* monoclinic CuGeAsSe (P21/c): ML-r2SCAN+rVV10 formation energy -0.14 eV/atom